Predictions of a model fitted to DFT for materials that may not exist (not first-principles results).

[ML-r2SCAN+rVV10] 1L PtTe2 supported on Os(0001): work of adhesion W_adh for rigid separation = 1.83 J/m^2
[ML-r2SCAN+rVV10] 1L SnSe supported on Sb(01-12): work of adhesion W_adh for rigid separation = 0.46 J/m^2
[ML-r2SCAN+rVV10] 1L MoTe2 supported on NiTe2: work of adhesion W_adh for rigid separation = 0.31 J/m^2
[ML-r2SCAN+rVV10] monolayer PtS2 on Sb(01-12): work of adhesion W_adh for rigid separation = 0.39 J/m^2
[ML-r2SCAN+rVV10] 1L HfSe2 supported on Mo(111): work of adhesion W_adh for rigid separation = 1.67 J/m^2
[ML-r2SCAN+rVV10] 1L SnS supported on Al(100): work of adhesion W_adh for rigid separation = 0.50 J/m^2
[ML-r2SCAN+rVV10] 1L MoSi2N4 supported on Pb(111): work of adhesion W_adh for rigid separation = 0.32 J/m^2
[ML-r2SCAN+rVV10] 1L HfS2 supported on Ga(010): work of adhesion W_adh for rigid separation = 0.63 J/m^2